Estimated by a model fitted to DFT

Task: estimate the estimated HSE06 result for As replacing Hf next to Nb replacing Hf in monoclinic hafnium oxide (remark: shallow levels aren't counted).
Answer: (-3/-4) defect level above the top of the valence band 5.09 eV